Machine-learning estimates, not calculations

zincblende GaP, strontium-aluminum pair (Sr_{Ga}–Al_{Ga}); surrogate HSE06 (remark: shallow levels aren't counted); charge-state transition level (+/0) referenced to the VBM: 0.06 eV
monoclinic ZrO2 [P21/c], S on O's site next to a vacancy of Zr; ML-HSE06 (remark: shallow levels aren't counted); charge-state transition level (2−/4−) referenced to the VBM: 3.21 eV
alpha-GaN, iron-sulfur pair (Feᵢ–S_{N}); ML-HSE06 (remark: shallow levels aren't counted); charge-state transition level (3+/2+) referenced to the VBM: 0.32 eV
c-BN, beryllium-phosphorus pair (Beᵢ–P_{N}); ML-predicted HSE06 (remark: shallow levels aren't counted); charge-state transition level (+/0) referenced to the VBM: 3.94 eV
HfZrO₄ (hafnium zirconium oxide) [#7], nitrogen-aluminum pair (Nᵢ–Al_{Zr}), ordered arrangement of the alloy atoms; ML-HSE06 (remark: shallow levels aren't counted); charge-state transition level (0/−) referenced to the VBM: 2.96 eV
periclase (MgO), nitrogen-phosphorus pair (Nᵢ–P_{O}); surrogate HSE06 (remark: shallow levels aren't counted); charge-state transition level (4+/2+) referenced to the VBM: 1.05 eV
low quartz (SiO₂), lithium-hafnium pair (Li_{Si}–Hf_{Si}); surrogate HSE06 (remark: shallow levels aren't counted); charge-state transition level (0/−) referenced to the VBM: 2.1 eV
4H-SiC, sulfur-gallium pair (S_{C}–Ga_{C}); ML-predicted HSE06 (remark: shallow levels aren't counted); charge-state transition level (2+/+) referenced to the VBM: 0.47 eV
alpha-Al2O3 [R-3c], Mn on Al's site next to interstitial Co; ML-estimated HSE06 (remark: shallow levels aren't counted); charge-state transition level (0/−) referenced to the VBM: 6.43 eV
C [#227], zirconium-palladium pair (Zr_{C}–Pd_{C}); ML-estimated HSE06 (remark: shallow levels aren't counted); charge-state transition level (+/0) referenced to the VBM: 1.56 eV
zincite (ZnO), niobium-lithium pair (Nb_{Zn}–Li_{Zn}); surrogate HSE06 (remark: shallow levels aren't counted); charge-state transition level (+/0) referenced to the VBM: 2.49 eV
ZrSiO₄ [#141], chromium-aluminum pair (Crᵢ–Al_{Si}); ML-HSE06 (remark: shallow levels aren't counted); charge-state transition level (+/0) referenced to the VBM: 3.59 eV
monoclinic HfO₂, manganese-manganese pair (Mnᵢ–Mn_{Hf}); surrogate HSE06 (remark: shallow levels aren't counted); charge-state transition level (3−/4−) referenced to the VBM: 5.51 eV
cubic CaF₂, sulfur-chlorine pair (S_{F}–Cl_{F}); estimated HSE06 (remark: shallow levels aren't counted); charge-state transition level (5+/4+) referenced to the VBM: 0.31 eV
zincblende SiGe, chromium-aluminum pair (Cr_{Si}–Al_{Si}), ordered arrangement of the alloy atoms; surrogate HSE06 (remark: shallow levels aren't counted); charge-state transition level (0/−) referenced to the VBM: 0.34 eV
monoclinic Ga₂O₃, silicon-niobium pair (Si_{O}–Nb_{Ga}); surrogate HSE06 (remark: shallow levels aren't counted); charge-state transition level (+/0) referenced to the VBM: 2.61 eV
Si2N2O [Cmc21], B on Si's site next to O on N's site; estimated HSE06 (remark: shallow levels aren't counted); charge-state transition level (0/2−) referenced to the VBM: 6 eV
zircon-type HfSiO₄, beryllium-tantalum pair (Beᵢ–Ta_{Hf}); surrogate HSE06 (remark: shallow levels aren't counted); charge-state transition level (−/2−) referenced to the VBM: 6.18 eV
β-Si₃N₄ [#176], carbon-hafnium pair (Cᵢ–Hf_{Si}); surrogate HSE06 (remark: shallow levels aren't counted); charge-state transition level (2+/+) referenced to the VBM: 0.95 eV
diamond cubic Si [Fd-3m], B on Si's site next to Sc on Si's site; estimated HSE06 (remark: shallow levels aren't counted); charge-state transition level (+/0) referenced to the VBM: 0.05 eV
2H-WSe₂ [#194], nitrogen-zirconium pair (Nᵢ–Zr_{W}); ML-estimated HSE06 (remark: shallow levels aren't counted); charge-state transition level (+/0) referenced to the VBM: 0.3 eV
InGaZnO4 [P2/m], Hf on Ga's site next to K on In's site, an ordered alloy; ML-HSE06 (remark: shallow levels aren't counted); charge-state transition level (2+/+) referenced to the VBM: 0.01 eV
rutile GeO₂ [#136], vacancy-indium pair (Va_{Ge}–In_{Ge}); ML-estimated HSE06 (remark: shallow levels aren't counted); charge-state transition level (3−/4−) referenced to the VBM: 2.25 eV
tetragonal SrTiO3 [I4/mcm], Al on Ti's site next to interstitial Li; ML-predicted HSE06 (remark: shallow levels aren't counted); charge-state transition level (+/0) referenced to the VBM: 0.43 eV
c-BAs, silicon-iodine pair (Si_{As}–I_{As}); surrogate HSE06 (remark: shallow levels aren't counted); charge-state transition level (+/−) referenced to the VBM: 1.74 eV
A-type La₂O₃, tin-sodium pair (Sn_{La}–Na_{La}); surrogate HSE06 (remark: shallow levels aren't counted); charge-state transition level (−/3−) referenced to the VBM: 3.82 eV
bixbyite In₂O₃, titanium-calcium pair (Ti_{In}–Ca_{In}); ML-HSE06 (remark: shallow levels aren't counted); charge-state transition level (+/0) referenced to the VBM: 0.37 eV
ceria (CeO2) [Fm-3m], As on O's site next to Ta on Ce's site; ML-HSE06 (remark: shallow levels aren't counted); charge-state transition level (0/−) referenced to the VBM: 3.41 eV